Estimates from a network trained on simulations for known or invented materials (not calculations).

According to ML-r²SCAN+rVV10, CaSn3TeS4 (space group C2) has a shear modulus of 17 GPa.